YTiZn<sub>4</sub> (F-43m, #216), V<sub>Zn</sub><sup>0</sup>, zinc-rich environment by ML-r2SCAN => defect formation enthalpy ΔH<sub>f</sub> 1.5 eV
K<sub>2</sub>BeSi<sub>4</sub>O<sub>10</sub> (P2<sub>1</sub>/c, #14), V<sub>O</sub><sup>0</sup>, oxygen-rich environment by ML-HSE06 => defect formation enthalpy ΔH<sub>f</sub> 5.5 eV
β-calcium borohydride (P4<sub>2</sub>/m, #84), V<sub>Ca</sub><sup>0</sup>, calcium-rich environment by ML-r2SCAN => defect formation enthalpy ΔH<sub>f</sub> 8.3 eV
ZnInGa4 (C2/m), neutral Zn vacancy, Zn-rich by ML-r2SCAN => defect formation enthalpy ΔH<sub>f</sub> 0.3 eV
Li<sub>2</sub>Mg<sub>2</sub>GeTe (R-3m, #166), V<sub>Te</sub><sup>0</sup>, tellurium-rich environment by ML-r2SCAN+rVV10 => defect formation enthalpy ΔH<sub>f</sub> 4.1 eV
RbSi<sub>3</sub>PaO<sub>9</sub> (P-6c2, #188), V<sub>Si</sub><sup>0</sup>, silicon-rich environment by ML-r2SCAN => defect formation enthalpy ΔH<sub>f</sub> 13.0 eV
K<sub>4</sub>Cu<sub>2</sub>Te<sub>2</sub>S (P1, #1), V<sub>S</sub><sup>0</sup>, sulfur-rich environment by ML-r2SCAN => defect formation enthalpy ΔH<sub>f</sub> 3.9 eV
Ag<sub>2</sub>HgGeTeS<sub>3</sub> (P1, #1), V<sub>Ag</sub><sup>0</sup>, silver-rich environment by ML-r2SCAN => defect formation enthalpy ΔH<sub>f</sub> 0.6 eV